amorphous Si-Y-O-N (cation ratio Si:Y = 62:38, N/(N+O) = 0.38) was studied in ML-r2SCAN meta-GGA (remark: a learned potential made the glass), where its ε(0) equals 12. amorphous SnInZrOx (Sn:In:Zr = 51:41:8) was studied in ML-r2SCAN meta-GGA (remark: a learned potential made the glass), where its ε(0) equals 16.